Throughout this document, values are a machine-learned model's estimates of what the named functional would produce, not calculations or measurements. Some random noise has been added.

In this work, the work of separation (relaxed, with the impurity staying on whichever surface gives the lower energy) for Rh(001) in contact with SiC(10-10) (4H structure) across an interface containing O at 1/4 monolayer coverage (remark: not checked against measurements) at the surrogate r2SCAN level is 2.8 J/m2.
Within surrogate HSE06, the neutral-state binding energy for the Nb interstitial with an extra Cr atom between lattice sites as its nearest neighbour in wurtzite ZnO comes to about 1.94 eV.
The surrogate r2SCAN data give the segregation energy per atom (most stable interface position minus a position inside the semiconductor) for an extra Fe atom between lattice sites sitting between the Pt2Si film and the Si(110) surface (remark: an idealized interface) as -1.4 eV.
The surrogate HSE06 number for the defect-pair binding energy (all species neutral, positive for attraction) of the nearest-neighbour configuration of an extra Hf atom between lattice sites and Sr substituting for Ge in SiGe is about 2.7 eV.
Result for a defect pair in zinc-blende InP with one La atom in place of a host In atom next to a single Se atom replacing P, surrogate HSE06 level, pair dissociation energy (energy needed to split the neutral pair into isolated neutral defects): 0.9 eV.
As for Si-ended FeSi-type CoSi(111) covered first with H at an areal density of 12.1 nm^-2 and then with Au(001) (remark: this method has passed no lab check, and failed one on pairs that react), the interfacial work of separation with surrogate r2SCAN+rVV10 comes out at 1.12 J/m².
Our surrogate r2SCAN estimate of the solute segregation energy (energy with the dopant at its preferred interface site less that with it in the semiconductor) for Se at a site normally held by Si at the buried interface of Nb-covered SiGe(110) (remark: an idealized interface) is -2.4 eV.
If surrogate HSE06 is used for the nearest-neighbour pair of C substituting for N and the Se_O substitutional defect in orthorhombic Si2N2O (remark: all defects neutral), the resulting pair binding energy is about 1.04 eV.
The surrogate r2SCAN prediction for the segregation energy (final minus initial energy as the dopant leaves the semiconductor interior for the best interface site) of the HfSi2/SiGe(001) heterointerface hosting substitutional Be (remark: an idealized interface) is about -1.42 eV.
At the surrogate HSE06 level, the neutral-state binding energy for Y at a site normally held by Si with one Sb atom in place of a host Ge atom as its nearest neighbour in SiGe, ordered as zinc blende (the real alloy is random) is 2.1 eV.
Surrogate r2SCAN dopant segregation energy (positive if the dopant prefers the semiconductor interior to every interface site) for the amorphous Tb2O3/Si(001) interface with an extra Ni atom between lattice sites (remark: an idealized interface; a learned potential made the glass): -0.1 eV.
